{"compound": "FeZn5", "space_group": "Cmmm, no. 65", "method": "ML-PBEsol", "ρ(300 K) [μΩ-cm]": 18.4}
{"compound": "PbGe2O6", "space_group": "Pbcn, no. 60", "method": "ML-r2SCAN", "predicted electronic band gap [eV]": 1.13}